ML estimates for materials that may not exist (not simulated directly):

(010) orthorhombic Mg2In4Ga2Te5Se5 surface (Pmm2), from the bulk band edges by ML-r2SCAN+rVV10 -> ionization potential 5.10 eV
AlAs0.625P0.375/GaP heterostructure, pseudomorphic on InP(001) by ML-HSE06 + spin-orbit coupling (remark: this method failed a lab check) -> electron barrier from the first layer into the second -0.08 eV
(10-11) rhombohedral SrC(TeO4)2 surface (R-3), from the bulk band edges by ML-HSE06 hybrid DFT -> ionization potential 7.43 eV
melt-quenched amorphous ZrAlLaSiOx (Zr:Al:La:Si = 33:31:29:7) by ML-r2SCAN+rVV10 (remark: a learned potential made the glass) -> formation energy -3.54 eV/atom
trigonal Hf2Al14Zn3C14 (P-3m1), C_i by ML-r2SCAN with HSE06 band edges (remark: further charges may be stable) -> transition level above valence band (+1/0) 0.48 eV
amorphous Be0.6Ta0.4O1.6 on Si3Ge by ML-r2SCAN with hybrid band edges (remark: a learned potential made the glass; this method failed a lab check) -> electron barrier 1.33 eV
(102) tetragonal Li2NiMgSb2 surface (I-42d) by ML-RPBE -> adsorption energy of O by RPBE -0.39 eV
monoclinic Rb2TeS4 (C2/m), V_Rb by ML-r2SCAN+rVV10 with HSE06 band edges (remark: further charges may be stable) -> transition level above valence band (0/-1) 0.46 eV
triclinic PtC10N2H8Br2Cl2 (P-1) by ML-r2SCAN+rVV10 -> electron effective mass 3.9 m_e
monoclinic ordered FeSe1.5S0.5 (Pm) by ML-r2SCAN meta-GGA -> bulk modulus 131 GPa
PdCu3 in contact with GaN(000-1) by ML-r2SCAN with HSE06 band edges (remark: this method failed a lab check) -> electron barrier 1.99 eV
Ag, dilute Mn solute by ML-r2SCAN meta-GGA -> heat of solution from its element 0.21 eV
cubic HoAs(100)/cubic RhSi(110) interface by ML-r2SCAN+rVV10 (remark: this method failed a lab check) -> work of separation 1.60 J/m²
Sr0.5Pb0.5SnO3/LaScO3 heterostructure, pseudomorphic on PrScO3(001) by an ML model of a dielectric-dependent hybrid + spin-orbit coupling (remark: this method failed a lab check) -> electron barrier from the first layer into the second 2.38 eV
RbAl2NbSe4 (Ama2) by ML-r2SCAN meta-GGA -> electronic permittivity by r2SCAN 6.83
tetragonal LiCaGaP2 (I-4) by ML-r2SCAN meta-GGA -> static dielectric constant 17.0
orthorhombic Si2Se (Cmcm) by ML-HSE06 hybrid DFT -> hole mass 0.315 m_e
cubic Ti2C(100)/cubic MgTe2(100) interface by ML-r2SCAN+rVV10 (remark: this method failed a lab check) -> work of separation 1.89 J/m²
SrFeO4 (I41/a) by ML-HSE06 hybrid DFT -> estimated band gap 2.96 eV
P63/mmc NiSb(10-11) on Pmmn CrSBr(001) by ML-r2SCAN+rVV10 with HSE06 band edges (remark: this method failed a lab check) -> electron barrier 0.33 eV
LuB2 on β-Ga2O3(100) by ML-r2SCAN with HSE06 band edges (remark: this method failed a lab check) -> electron barrier 0.05 eV
4H-SiC/amorphous Ta0.6La0.4S2.1 interface by ML-r2SCAN with hybrid band edges (remark: a learned potential made the glass; this method failed a lab check) -> electron barrier 0.22 eV
I4/mcm V5Si3(100) on P-3m1 CaMg2As2(0001) by ML-r2SCAN+rVV10 with HSE06 band edges (remark: this method failed a lab check) -> electron barrier 0.61 eV
Zn0.5Cd0.5S/Al0.5Ga0.5As heterostructure, pseudomorphic on GaAs(001) by ML-HSE06 + spin-orbit coupling (remark: this method failed a lab check) -> electron barrier from the first layer into the second 0.72 eV
orthorhombic La2YB3O9 (Pmmn) by ML-HSE06 hybrid DFT -> estimated band gap 6.52 eV
(001) orthorhombic BaHgZnO3 surface (Cmcm) by ML-r2SCAN meta-GGA -> ionization potential 4.55 eV
monoclinic LaNO4 (P2/c), La vacancy migration, ion charge: 3, path: the easiest by ML-HSE06 on a learned potential's paths -> migration barrier 2.06 eV
Ca2TiSnSi2O10 (P-1), Mg on Ca's site, in the growth that favours it most by ML-r2SCAN with HSE06 band edges (remark: further charges may be stable) -> formation energy with Fermi level in mid gap 0.64 eV
monoclinic Rb4ThPaCu4Se6O6 (C2/m) by ML-r2SCAN+rVV10 -> formation energy -1.74 eV/atom
CdS2 bilayer by ML-r2SCAN+rVV10 (remark: this method failed a lab check) -> work of separation 0.389 J/m²
lithium in molybdenum at 450 K by ML-r2SCAN meta-GGA -> free energy of segregation to grain boundaries -0.59 eV
AgScS2 (P3m1), (11-20) surface by an ML model of the study of adsorption in HSE06+D4 (starting from r2SCAN's structures) -> adsorption energy of O by HSE06+D4 1.22 eV